Estimates for ideal, clean interfaces

At the estimated r2SCAN+rVV10 level, P6_3/mmc BN(0001) covered by P6/mmm VB2(10-12) (remark: this method failed a lab check: work of separation) shows a separation work of 0.8 J/m².
According to estimated r2SCAN+rVV10, Fm-3m LaMg3(111) covered by Fm-3m ZrB12(111) has a separation work of 4.2 J/m².
According to estimated r2SCAN+rVV10, P2_1/m ZrTe3(001) covered by Fm-3m Au(100) has a separation work of 1.2 J/m².
According to estimated r2SCAN+rVV10, R-3m NaInS2(10-14) covered by P2/c ScTaO4(110) has a separation work of 0.8 J/m².